Within ML-r²SCAN, amorphous Ta49Zr24Hf15Ti12 oxide (remark: a learned potential made the glass) is found to have an εs of 20.5.

Within ML-r²SCAN, amorphous tin sodium indium oxide (Sn0.35Na0.34In0.31O1.335) (remark: a learned potential made the glass) is found to have an εs of 13.1.

amorphous Nb83Bi17 oxide was studied in ML-r²SCAN (remark: a learned potential made the glass), where its εs equals 25.7.

amorphous AlSiZrON (22.5 at.% Al, 13.2 at.% Si, 3.1 at.% Zr, 51.5 at.% O and 9.8 at.% N) was studied in ML-r²SCAN (remark: a learned potential made the glass), where its εs equals 8.4.